compound & symmetry & theory & remark & result \\
\hline
TiVSi$_4$ (053) surface & #22 & ML-RPBE & - & E$_{ads}$(S) from RPBE -1.81 eV \\
DyTaO$_4$ (010) surface & #52 & ML-DFT-r2SCAN & 4f levels left out & ionisation energy 7.23 eV \\
P-6m2 ZrTe(10-11) on P63mc CdSe(11-20) & - & ML-r2SCAN+rVV10 with HSE06 band edges & this method failed a lab check & Φ$_{Bn}$ -0.25 eV \\
film of Fe$_3$Si(110) on ZnF$_2$(100) & - & ML-r2SCAN+rVV10 & this method failed a lab check & ideal work of separation 1.04 J/m² \\